{"formula": "EuSc₂S₄", "sg": "Cmme", "xc": "ML-HSE06", "estimated energy gap [eV]": 1.11}
{"formula": "Ba₂HfZrMn₂Sn₂O₁₂", "sg": "Pmm2", "xc": "ML-DD-r2SCANH with spin-orbit coupling", "estimated energy gap [eV]": 3.45}
{"formula": "MnCr₂VTe₆", "sg": "P-31m", "xc": "ML-HSE06", "estimated energy gap [eV]": 0.00}
{"formula": "LiCrTi₄O₁₀", "sg": "Cm", "xc": "ML-HSE06", "estimated energy gap [eV]": 3.51}
{"formula": "Ba4Sr2Pa6O21", "sg": "I212121", "xc": "ML-HSE06", "estimated energy gap [eV]": 4.83}
{"formula": "ZrPO4", "sg": "Cm", "xc": "ML-HSE06", "estimated energy gap [eV]": 4.90}
{"formula": "KGe₃P₃", "sg": "Pmc2₁", "xc": "ML-HSE06", "estimated energy gap [eV]": 1.80}
{"formula": "La₆TaSbI₆", "sg": "I4₁32", "xc": "ML-HSE06", "estimated energy gap [eV]": 0.00}
{"formula": "Na2Te2CaSe2", "sg": "R-3m", "xc": "ML-HSE06+D3", "estimated energy gap [eV]": 0.96}
{"formula": "BaGeBAsS6", "sg": "P3", "xc": "ML-HSE06", "estimated energy gap [eV]": 2.89}
{"formula": "NaAlSe₂", "sg": "P-3m1", "xc": "ML-DD-r2SCANH with spin-orbit coupling", "estimated energy gap [eV]": 3.25}
{"formula": "AgCd₂GaTe₄", "sg": "Cm", "xc": "ML-HSE06", "estimated energy gap [eV]": 0.53}